Estimates for ideal, clean interfaces

TiSe2(0001) on Sb2Te(0001); surrogate r2SCAN+rVV10; ideal work of separation: 0.33 J/m^2
Al(111) on Zr-ended SrZrO3(101) (orthorhombic perovskite structure); surrogate r2SCAN+rVV10 (remark: this method failed a lab check: a work of adhesion's change between two substrates); ideal work of separation: 1.23 J/m^2
Ir2P(111) on TbMg(100); surrogate r2SCAN+rVV10; ideal work of separation: 3.93 J/m^2
R-3m Pt2Te3(0001) on P6/mmm YSi2(10-10); surrogate r2SCAN+rVV10; ideal work of separation: 0.48 J/m^2
RuAl(100) on V3Si(100); surrogate r2SCAN+rVV10; ideal work of separation: 6.12 J/m^2
Ir(100) on CaCl2(110); surrogate r2SCAN+rVV10 (remark: this method failed a lab check: work of separation); ideal work of separation: 0.65 J/m^2
TiN(001)–Hf(0001) interface; surrogate r2SCAN+rVV10 (remark: this method has passed no lab check, and failed one on pairs that react); ideal work of separation: 3.16 J/m^2
Sc2C(0001) on Sn(100); surrogate r2SCAN+rVV10; ideal work of separation: 2.89 J/m^2
B-terminated ScB2(11−21)–Y(0001) interface; surrogate r2SCAN+rVV10 (remark: this method has passed no lab check, and failed one on pairs that react); ideal work of separation: 3.85 J/m^2
PtSn2(111) on GaP(111)B; surrogate r2SCAN+rVV10 (remark: this method failed a lab check: work of separation); ideal work of separation: 1.46 J/m^2
CaBr2(110) on TeO2(101); surrogate r2SCAN+rVV10; ideal work of separation: 0.26 J/m^2
Im-3m Mo(110) on I4/mcm CsN3(110); surrogate r2SCAN+rVV10 (remark: this method failed a lab check: work of separation); ideal work of separation: 0.24 J/m^2
Fm-3m Ir(100) on Fd-3m LiZn(100); surrogate r2SCAN+rVV10; ideal work of separation: 4.17 J/m^2
TiSe2(0001) on LaMg3(110); surrogate r2SCAN+rVV10; ideal work of separation: 1.57 J/m^2
NbAu2(10-11) on BaO2(110); surrogate r2SCAN+rVV10 (remark: this method failed a lab check: work of separation); ideal work of separation: 1.94 J/m^2
CuAu(001) on Pd13Te3(100); surrogate r2SCAN+rVV10; ideal work of separation: 3.36 J/m^2
NdSb(100) on PbCl2(001); surrogate r2SCAN+rVV10 (remark: this method failed a lab check: work of separation); ideal work of separation: 0.42 J/m^2
P6/mmm LaGa2(0001) on P-3m1 TiSe2(0001); surrogate r2SCAN+rVV10; ideal work of separation: 2.26 J/m^2
WO3(001) on ZnGa2Te4(100); surrogate r2SCAN+rVV10; ideal work of separation: 0.24 J/m^2
Hf5Si3(10-10) on MnF2(100); surrogate r2SCAN+rVV10 (remark: this method failed a lab check: work of separation); ideal work of separation: 2.52 J/m^2
Ga(100) on AgCuS(001); surrogate r2SCAN+rVV10 (remark: this method failed a lab check: work of separation); ideal work of separation: 1.51 J/m^2
B-terminated ScB2(11−21)–CuPd(110) interface; surrogate r2SCAN+rVV10 (remark: this method has passed no lab check, and failed one on pairs that react); ideal work of separation: 4 J/m^2
ThIr5(10-10) on Ti(0001); surrogate r2SCAN+rVV10; ideal work of separation: 6.09 J/m^2
YF3(010) on CuAlS2(110); surrogate r2SCAN+rVV10; ideal work of separation: 0.44 J/m^2
CaTi2O4(001) on KAlF4(001); surrogate r2SCAN+rVV10 (remark: this method failed a lab check: work of separation); ideal work of separation: 0.47 J/m^2
TbZn(110) on RbLaS2(10-14); surrogate r2SCAN+rVV10 (remark: this method failed a lab check: work of separation); ideal work of separation: 1 J/m^2
Ti2GaN(0001) on MgSiAs2(100); surrogate r2SCAN+rVV10 (remark: this method failed a lab check: work of separation); ideal work of separation: 3.48 J/m^2
Ti5Si3(0001) on SiTe2(0001); surrogate r2SCAN+rVV10; ideal work of separation: 2.74 J/m^2
Sr(10-10) on ScAuSn(110); surrogate r2SCAN+rVV10 (remark: this method failed a lab check: work of separation); ideal work of separation: 2.09 J/m^2
InTe(100) on Pd(111); surrogate r2SCAN+rVV10; ideal work of separation: 2.25 J/m^2
Tb(0001) on Nb2C(100); surrogate r2SCAN+rVV10; ideal work of separation: 3.72 J/m^2
NaYS2(10-14) on SrTiO3(110); surrogate r2SCAN+rVV10; ideal work of separation: 0.88 J/m^2